Properties predicted by machine learning

When an YxBi1−xScO3 (x = 0.5)/NaSbO3 heterostructure, strained to SrTiO3 (001) is calculated with an ML model of a dielectric-dependent hybrid + spin-orbit coupling (remark: this method failed a lab check), the conduction-band offset (NaSbO3 minus Y0.5Bi0.5ScO3) is -2.58 eV.
When a KTaxNb1−xO3 (x = 0.5)/NaNbO3 heterostructure, strained to PbHf0.5Ge0.5O3 (001) is calculated with an ML model of a dielectric-dependent hybrid + spin-orbit coupling (remark: this method failed a lab check), the conduction-band offset (NaNbO3 minus KTa0.5Nb0.5O3) is -0.06 eV.
When a LaGaO3/BaSnO3 heterostructure, strained to SrTiO3 (001) is calculated with an ML model of a dielectric-dependent hybrid + spin-orbit coupling (remark: this method failed a lab check), the conduction-band offset (BaSnO3 minus LaGaO3) is -2.62 eV.
We ran an ML model of a dielectric-dependent hybrid + spin-orbit coupling on a KTaO3/SrHfxSn1−xO3 (x = 0.5) heterostructure, strained to BaTiO3 (001) (remark: this method failed a lab check) and found that its conduction-band offset (SrHf0.5Sn0.5O3 minus KTaO3) is 2.72 eV.
When a β-AlInxGa1−xO3 (x = 0.25)/β-Al0.75In0.5Ga0.75O3 heterostructure, strained to β-Al0.5Ga1.5O3 (010) is calculated with an ML model of a dielectric-dependent hybrid + spin-orbit coupling (remark: this method failed a lab check), the conduction-band offset (β-Al0.75In0.5Ga0.75O3 minus β-AlIn0.25Ga0.75O3) is -0.72 eV.
When β-Al1.25In0.5Ga0.25O3/β-In0.25Ga1.75O3 on β-Al0.5Ga1.5O3(010) is calculated with an ML model of a dielectric-dependent hybrid + spin-orbit coupling (remark: this method failed a lab check), the conduction-band offset (β-In0.25Ga1.75O3 minus β-Al1.25In0.5Ga0.25O3) is -0.62 eV.
When a SrSnO3/KxAg1−xNbO3 (x = 0.5) heterostructure, strained to Ba0.5Pb0.5Hf0.25Sn0.75O3 (001) is calculated with an ML model of a dielectric-dependent hybrid + spin-orbit coupling (remark: this method failed a lab check), the conduction-band offset (K0.5Ag0.5NbO3 minus SrSnO3) is -0.56 eV.
We ran an ML model of a dielectric-dependent hybrid + spin-orbit coupling on a La0.5Bi0.5Al0.75Sc0.25O3/SrSnxTi1−xO3 (x = 0.25) heterostructure, strained to SrTiO3 (001) (remark: this method failed a lab check) and found that its conduction-band offset (SrSn0.25Ti0.75O3 minus La0.5Bi0.5Al0.75Sc0.25O3) is -0.77 eV.
When KTaO3/NaTa0.25Nb0.75O3 on SrTiO3(001) is calculated with an ML model of a dielectric-dependent hybrid + spin-orbit coupling (remark: this method failed a lab check), the conduction-band offset (NaTa0.25Nb0.75O3 minus KTaO3) is -0.18 eV.
When β-Al0.5In0.25Ga1.25O3/β-AlGaO3 on β-Al1.25In0.5Ga0.25O3(001) is calculated with an ML model of a dielectric-dependent hybrid + spin-orbit coupling (remark: this method failed a lab check), the conduction-band offset (β-AlGaO3 minus β-Al0.5In0.25Ga1.25O3) is 0.68 eV.
When a Sr0.5Pb0.5Hf0.5Sn0.5O3/KTaO3 heterostructure, strained to SrTiO3 (001) is calculated with an ML model of a dielectric-dependent hybrid + spin-orbit coupling (remark: this method failed a lab check), the conduction-band offset (KTaO3 minus Sr0.5Pb0.5Hf0.5Sn0.5O3) is -1.26 eV.
We ran an ML model of a dielectric-dependent hybrid + spin-orbit coupling on a CaSnO3/Ba0.5Pb0.5Sn0.25Ti0.75O3 heterostructure, strained to KNbO3 (001) (remark: this method failed a lab check) and found that its conduction-band offset (Ba0.5Pb0.5Sn0.25Ti0.75O3 minus CaSnO3) is -0.59 eV.
When a PbGeO3/CaTiO3 heterostructure, strained to LSAT (001) is calculated with an ML model of a dielectric-dependent hybrid + spin-orbit coupling (remark: this method failed a lab check), the conduction-band offset (CaTiO3 minus PbGeO3) is 2.19 eV.
When a PbHfxSn1−xO3 (x = 0.25)/BaSnO3 heterostructure, strained to BaSnO3 (001) is calculated with an ML model of a dielectric-dependent hybrid + spin-orbit coupling (remark: this method failed a lab check), the conduction-band offset (BaSnO3 minus PbHf0.25Sn0.75O3) is -1.49 eV.
We ran an ML model of a dielectric-dependent hybrid + spin-orbit coupling on a β-Al0.5In0.25Ga1.25O3/β-Al1.5In0.25Ga0.25O3 heterostructure, strained to β-Al1.25Ga0.75O3 (010) (remark: this method failed a lab check) and found that its conduction-band offset (β-Al1.5In0.25Ga0.25O3 minus β-Al0.5In0.25Ga1.25O3) is 0.80 eV.
When a β-Al0.25In0.5Ga1.25O3/β-AlxIn1−xGaO3 (x = 0.75) heterostructure, strained to β-Ga2O3 (001) is calculated with an ML model of a dielectric-dependent hybrid + spin-orbit coupling (remark: this method failed a lab check), the conduction-band offset (β-Al0.75In0.25GaO3 minus β-Al0.25In0.5Ga1.25O3) is 0.63 eV.
We ran an ML model of a dielectric-dependent hybrid + spin-orbit coupling on a KTaO3/K0.5Na0.5Ta0.25Nb0.75O3 heterostructure, strained to PbHfO3 (001) (remark: this method failed a lab check) and found that its conduction-band offset (K0.5Na0.5Ta0.25Nb0.75O3 minus KTaO3) is -0.53 eV.
When a NaNbxSb1−xO3 (x = 0.75)/PbSnxTi1−xO3 (x = 0.25) heterostructure, strained to AgTa0.25Sb0.75O3 (001) is calculated with an ML model of a dielectric-dependent hybrid + spin-orbit coupling (remark: this method failed a lab check), the conduction-band offset (PbSn0.25Ti0.75O3 minus NaNb0.75Sb0.25O3) is 0.12 eV.
We ran an ML model of a dielectric-dependent hybrid + spin-orbit coupling on a NaTaO3/La0.5Bi0.5Al0.25Sc0.75O3 heterostructure, strained to BaSn0.5Ti0.5O3 (001) (remark: this method failed a lab check) and found that its conduction-band offset (La0.5Bi0.5Al0.25Sc0.75O3 minus NaTaO3) is 0.45 eV.
When β-Al0.5Ga1.5O3/β-Al0.25In0.25Ga1.5O3 on β-Al1.5In0.25Ga0.25O3(−201) is calculated with an ML model of a dielectric-dependent hybrid + spin-orbit coupling (remark: this method failed a lab check), the conduction-band offset (β-Al0.25In0.25Ga1.5O3 minus β-Al0.5Ga1.5O3) is -0.27 eV.
When a β-Al0.25In0.5Ga1.25O3/β-Al1.5In0.25Ga0.25O3 heterostructure, strained to β-Ga2O3 (010) is calculated with an ML model of a dielectric-dependent hybrid + spin-orbit coupling (remark: this method failed a lab check), the conduction-band offset (β-Al1.5In0.25Ga0.25O3 minus β-Al0.25In0.5Ga1.25O3) is 1.29 eV.
We ran an ML model of a dielectric-dependent hybrid + spin-orbit coupling on BaSnO3/KNbO3 on BaSnO3(001) (remark: this method failed a lab check) and found that its conduction-band offset (KNbO3 minus BaSnO3) is 0.19 eV.
When a NaSbO3/KTaO3 heterostructure, strained to NaNbO3 (001) is calculated with an ML model of a dielectric-dependent hybrid + spin-orbit coupling (remark: this method failed a lab check), the conduction-band offset (KTaO3 minus NaSbO3) is 0.90 eV.
When a NaTaO3/BiAlO3 heterostructure, strained to KNbO3 (001) is calculated with an ML model of a dielectric-dependent hybrid + spin-orbit coupling (remark: this method failed a lab check), the conduction-band offset (BiAlO3 minus NaTaO3) is -0.71 eV.